These calculated values have been blurred a little, so none is exact

We ran approximate HSE on Li on Ga's site next to Si on Ga's site in wurtzite GaN (P63mc) and found that its (0/+) thermodynamic transition level above the valence band edge is 0.4 eV.
When the C–La complex (CO–LaHf) in monoclinic ordered Hf<sub>0.5</sub>Zr<sub>0.5</sub>O<sub>2</sub> (Pc) (an ordered alloy) is calculated with approximate HSE, the (−/+) thermodynamic transition level above the valence band edge is 3.56 eV.